Approximate values from a learned model for materials that may not exist (not calculations)

formula; symmetry; method; incompressibility [GPa]
VNi2Bi; P4/nmm; ML-r²SCAN; 51